1. CsRbMoS4 (No. 11): ML-r2SCAN+rVV10 energy separation ΔE to the next valence band 0.004 eV